| compound | space group | functional | result |
|---|---|---|---|
| strontium gold fluoride SrAuF₆ | R-3, #148 | ML-r2SCAN | hole mass (along c) 11.9 m_e |
| titanium chromium niobium telluride TiCrNbTe₄ | Cm, #8 | ML-r2SCAN | lowest plasma frequency 0.74 eV |
| CaYRu4P4 | P4/mmm | ML-r2SCAN | interband ε2 (2 eV) 13.9 |
| intermetallic CsAuTlIn₃ | P4/nmm, #129 | ML-r²SCAN+rVV10 | cohesive energy 2.71 eV/atom |